Compound & Method & Remark & Electron injection barrier [eV] \\
\hline
rhenium(0001)/1L-PtSe$_{2}$ contact & ML-r²SCAN+rVV10 with HSE06 band edges & this method failed a lab check & 1.05 \\
monolayer Bi2Te3 on TiSe2 & ML-r²SCAN+rVV10 with HSE06 band edges & this method failed a lab check & 0.26 \\